cubic TaPt10 [Fd-3m] by ML-r2SCAN meta-GGA → spectral reflectance R(λ) at 650 nm 69 %
LaHfAl4 [F-43m] by ML-r2SCAN meta-GGA → spectral reflectance R(λ) at 650 nm 61 %
orthorhombic Sr2CoMg3 [Pmm2] by ML-r2SCAN meta-GGA → spectral reflectance R(λ) at 650 nm 66 %
monoclinic La4V3TeC6 [C2/m] by ML-r2SCAN meta-GGA → spectral reflectance R(λ) at 650 nm 42 %
hexagonal TmCo6Ge6 [P6/mmm] by ML-r2SCAN meta-GGA → spectral reflectance R(λ) at 650 nm 48 %
Sn8AuGa2 [Immm] by ML-r2SCAN meta-GGA → spectral reflectance R(λ) at 650 nm 83 %
hexagonal Ba3Sr5Al5Zn5H2 [P-6] by ML-r2SCAN meta-GGA → spectral reflectance R(λ) at 650 nm 52 %
tetragonal Sc2RhGa8 [P4/mmm] by ML-r2SCAN meta-GGA → spectral reflectance R(λ) at 650 nm 62 %
orthorhombic La2Ni2Rh [Immm] by ML-r2SCAN meta-GGA → spectral reflectance R(λ) at 650 nm 56 %
rhombohedral BaMgCu2 [R-3m] by ML-r2SCAN meta-GGA → spectral reflectance R(λ) at 650 nm 66 %
monoclinic SrSiAg2 [C2/c] by ML-r2SCAN meta-GGA → spectral reflectance R(λ) at 650 nm 49 %
rhombohedral Rb2UW3O12 [R-3m] by ML-r2SCAN meta-GGA → spectral reflectance R(λ) at 650 nm 9 %
tetragonal UOs2Si2 [I4/mmm] by ML-r2SCAN meta-GGA → spectral reflectance R(λ) at 650 nm 48 %
tetragonal Sr2RhPd3As4 [P-4m2] by ML-r2SCAN meta-GGA → spectral reflectance R(λ) at 650 nm 60 %
Nd3Er4Pt3 [P63mc] by ML-r2SCAN meta-GGA → spectral reflectance R(λ) at 650 nm 57 %
rhombohedral Ga5Rh2 [R-3m] by ML-r2SCAN meta-GGA → spectral reflectance R(λ) at 650 nm 53 %